| formula | symmetry | method | remark | result |
|---|---|---|---|---|
| CsRbTe3 | Cmc21 | ML-r2SCAN+rVV10 | - | m_h* 1.48 m₀ |
| Fm-3m Cu(111) on F-43m BP(110) | - | ML-r2SCAN+rVV10 with HSE06 band edges | this method failed a lab check | Schottky barrier height for electrons 1.27 eV |